# Machine-learning estimates for materials that may not exist

tetragonal SrPt₄As₃ in P4/mmm, tetragonal by ML-DFT (r2SCAN) -> ε′(633 nm) -1.7
Sr2LaMg2Ir2 in R-3m by ML-DFT (r2SCAN) -> ε′(633 nm) -1.8